Estimates, from a fitted model

Does anyone have the ML-estimated C44 of Y2(AuNi)5 handy?
It's 55 gigapascals.